Machine-learning estimates, not calculations

P4/mmm NbIr(100) on I-42d AgAlTe2(110) by ML-estimated r2SCAN+rVV10 (remark: this method failed a lab check: work of separation) → work of separation 2.25 J/m²
Nb3S4(10-10) covered by ThTe(110) by ML-estimated r2SCAN+rVV10 → work of separation 1.66 J/m²
CdP2(100) covered by NiSi2(110) by ML-estimated r2SCAN+rVV10 (remark: this method failed a lab check: work of separation) → work of separation 0.99 J/m²
CuPN2(101) covered by Gd2BiO2(001) by ML-estimated r2SCAN+rVV10 (remark: this method failed a lab check: work of separation) → work of separation 3.08 J/m²
F-43m AlSb(110) on Pnnm RuAs2(001) by ML-estimated r2SCAN+rVV10 → work of separation 1.45 J/m²
P6322 Ni3N(10-11) on P63/mmc Os(10-11) by ML-estimated r2SCAN+rVV10 → work of separation 5.21 J/m²
SrGa2Te4(010) covered by V3Sb(111) by ML-estimated r2SCAN+rVV10 (remark: this method failed a lab check: work of separation) → work of separation 1.28 J/m²
PdCu3(110) covered by PdHg(101) by ML-estimated r2SCAN+rVV10 → work of separation 2.48 J/m²
Fddd TiSi2(001) on P63mc PbI2(0001) by ML-estimated r2SCAN+rVV10 (remark: this method failed a lab check: work of separation) → work of separation 0.58 J/m²
Ge(110) covered by Ba3MgNb2O9(10-12) by ML-estimated r2SCAN+rVV10 → work of separation 1.08 J/m²
SrTiO3(110) covered by SrSnO3(010) by ML-estimated r2SCAN+rVV10 → work of separation 1.51 J/m²
CuSe2(101) covered by YbIn(110) by ML-estimated r2SCAN+rVV10 → work of separation 2.39 J/m²
Si(110) covered by Cs(110) by ML-estimated r2SCAN+rVV10 (remark: this method failed a lab check: work of separation) → work of separation 1.04 J/m²
Ac(100) covered by TaNi3(001) by ML-estimated r2SCAN+rVV10 → work of separation 3.26 J/m²
TlF3(010) covered by LiTaO3(11-20) by ML-estimated r2SCAN+rVV10 → work of separation 1.94 J/m²
CuTe(001) covered by Co2FeAl(100) by ML-estimated r2SCAN+rVV10 → work of separation 1.99 J/m²
P21/c MoO2(10-1) on P3221 SiO2(10-10) by ML-estimated r2SCAN+rVV10 (remark: this method failed a lab check: work of separation) → work of separation 3.17 J/m²
LiCoO2(10-14) covered by MgAg(100) by ML-estimated r2SCAN+rVV10 (remark: this method failed a lab check: work of separation) → work of separation 1.99 J/m²
Sn(100) on Y-terminated YB2(0001) by ML-estimated r2SCAN+rVV10 (remark: this method has passed no lab check, and failed one on pairs that react) → work of separation 2.32 J/m²
Tl(0001) covered by ThSe(100) by ML-estimated r2SCAN+rVV10 → work of separation 0.96 J/m²
Fd-3m NdPt2(100) on R-3c LaCuO3(01-12) by ML-estimated r2SCAN+rVV10 → work of separation 5.52 J/m²
LaSeF(10-10) covered by GaP(110) by ML-estimated r2SCAN+rVV10 → work of separation 0.57 J/m²
V3B2(110) covered by TiAl(110) by ML-estimated r2SCAN+rVV10 → work of separation 4.5 J/m²
Ce(001) on SnO2(100) by ML-estimated r2SCAN+rVV10 (remark: this method failed a lab check: a work of adhesion's change between two substrates) → work of separation 5.25 J/m²
Fm-3m Cs2TeCl6(100) on Fm-3m Rb2TeCl6(100) by ML-estimated r2SCAN+rVV10 → work of separation 0.18 J/m²
LaOCl(001) covered by In4Se3(010) by ML-estimated r2SCAN+rVV10 → work of separation 0.27 J/m²
Nb2GaC(0001) covered by YGa2(10-11) by ML-estimated r2SCAN+rVV10 → work of separation 3.55 J/m²
monoclinic HfZrO4(001) [ferroelectric hafnia (100)] covered by HfN(100) by ML-estimated r2SCAN+rVV10 (remark: this method failed a lab check: work of separation) → work of separation 2.13 J/m²
P42/mnm CoGa3(001) on Pnnm OsP2(101) by ML-estimated r2SCAN+rVV10 (remark: this method failed a lab check: work of separation) → work of separation 3.04 J/m²
AlAs(100) covered by GaAs(100) by ML-estimated r2SCAN+rVV10 → work of separation 2.37 J/m²
Pnma Ru4Si3(001) on Fddd RuAl2(101) by ML-estimated r2SCAN+rVV10 (remark: this method failed a lab check: work of separation) → work of separation 3.73 J/m²
ZrS(001) covered by LuMg(100) by ML-estimated r2SCAN+rVV10 → work of separation 1.9 J/m²